# Estimates from a network trained on simulations

| Compound | Functional | Remark | Dielectric constant κ (static) |
|---|---|---|---|
| a-Si$_{36.1}$Al$_{1.5}$O$_{38}$N$_{24.3}$ | ML-DFT (r2SCAN) | a learned potential made the glass | 5.7 |
| amorphous germanium-arsenic-selenium (17 at.% Ge, 59 at.% As and 24 at.% Se) | ML-DFT (r2SCAN) | a learned potential made the glass | 14 |